Neural-network predictions (not simulated directly).

compound & symmetry & system & method & remark & result \\
\hline
germanium diselenide (GeSe$_{2}$) & Fdd2 & substitutional Al on the Ge site & ML-r²SCAN+rVV10 with HSE06 band edges & further charges may be stable & (0/-1) CTL above the VBM 0.7 eV \\
Bi$_{2}$In(AsO$_{4}$)$_{3}$ & Imma & neutral O vacancy, O-rich & ML-r²SCAN & - & defect formation enthalpy ΔH$_{f}$ 2.1 eV \\
amorphous Sb21Ga14Se56S9 & - & - & ML-r²SCAN+D3 & a learned potential made the glass & estimated bandgap without tail states 1.4 eV \\
BiB4N4 & P21/c & - & ML-HSE & - & estimated bandgap 0.0 eV \\
Sc3RuC4 on AlSb(001) & - & - & ML-r²SCAN with HSE06 band edges & this method failed a lab check & n-type Schottky barrier height 0.7 eV \\
SmRhO3 & Pnma & C on O's site & ML-r²SCAN with HSE06 band edges & further charges may be stable; 4f levels left out & (+1/0) CTL above the VBM 1.0 eV \\
NaNiVO$_{4}$ & Pnma & - & ML-r²SCAN & - & modulus of rigidity 53 GPa \\
Ti$_{7}$Ru$_{10}$O$_{7}$ & R3 & - & ML-r²SCAN & - & B$_{0}$ 253 GPa \\
GdSb7O19 & P-6c2 & neutral Gd vacancy, Gd-rich & ML-r²SCAN & - & defect formation enthalpy ΔH$_{f}$ 15.0 eV \\
Al(111)/CaO(001) & - & - & ML-r²SCAN+rVV10 with HSE06 band edges & - & n-type Schottky barrier height 1.6 eV \\
AlN/Mg0.1875Cd0.1875Zn0.625O on AlN(0001) & - & - & ML-HSE06 + SOC & this method failed a lab check & conduction band offset ΔE$_{c}$ (positive if lower in AlN) -1.6 eV \\
film of Pt$_{3}$Co on ZrO$_{2}$ & - & - & ML-r²SCAN & a learned potential made the glass & unrelaxed W$_{ad}$ 1.6 J m⁻² \\
Ba2V3Cu4Sb3O21 & P-1 & - & ML-r²SCAN & - & hole mass 17 m₀ \\
amorphous silicon yttrium scandium oxide (Y/(Si+Y+Sc) = 0.27, Sc/(Si+Y+Sc) = 0.07) & - & - & ML-r²SCAN+rVV10 & a learned potential made the glass & formation energy relative to the pure elements -3.3 eV atom⁻¹ \\
Ca$_{2}$IrGa$_{2}$ & C2/c & - & ML-r²SCAN & - & estimated bandgap 0.0 eV \\
interface between AuPb$_{2}$ and Ga$_{2}$AsSb(001) & - & - & ML-r²SCAN & - & γ$_{int}$ 0.5 J m⁻² \\
film of CdZr on ZrO$_{2}$ & - & - & ML-r²SCAN & a learned potential made the glass; this method failed a lab check & effective workfunction Φ$_{eff}$ 3.7 eV \\
Rb$_{3}$Dy$_{2}$Cl$_{9}$ & R$\bar{3}$c & - & ML-r²SCAN+rVV10 & without LO-TO splitting & highest optical phonon frequency at Γ 301 1/cm \\
cubic HgF$_{2}$(111)/tetragonal BaCu$_{2}$O$_{2}$(100) & - & - & ML-r²SCAN+rVV10 with HSE06 band edges & - & valence band offset ΔE$_{v}$ (positive if lower in BaCu$_{2}$O$_{2}$) -2.0 eV \\
Pb(111)/LaGaO$_{3}$(010) & - & - & ML-r²SCAN+rVV10 with HSE06 band edges & - & n-type Schottky barrier height 2.5 eV \\
SrLaC$_{4}$(11$\bar{1}$) slab & P2/c & - & ML-r²SCAN & - & r2SCAN E$_{ad}$(OH) -1.2 eV \\
2L-TaMoS$_{4}$ & - & - & ML-r²SCAN+rVV10 & this method failed a lab check & work of separation W$_{sep}$ 0.38 J m⁻² \\
MoPd$_{4}$Pt$_{5}$ & P4/mmm & - & ML-r²SCAN & - & Drude plasma energy ħΩ_p 5.7 eV \\
Ba$_{8}$Sr$_{3}$Ac$_{4}$La$_{6}$Po$_{24}$ & P4/mmm & - & ML-r²SCAN+rVV10 & - & modulus of rigidity 19 GPa \\